Surrogate-model predictions for possibly hypothetical materials.

ML-HSE run on Sr3ZrV2O9 (C2) finished: predicted band gap = 2.22 eV